# Surrogate-model predictions for known or invented materials (not first-principles results)

| Compound | Symmetry | System | Theory | Surface energy [J/m²] |
|---|---|---|---|---|
| AuZn4 | I4/m | (121) surface | ML-DFT (r2SCAN) | 0.70 |